Machine-learning estimates for possibly hypothetical materials (not simulated directly).

Compound; Space group; Functional; Result
Sr6Co5O15; C2; ML-r2SCAN+U and HSE06; highest polar longitudinal frequency 712 cm-1
Sc6Ru5Ir; Immm; ML-r2SCAN meta-GGA; reflectance (550 nm) 40 %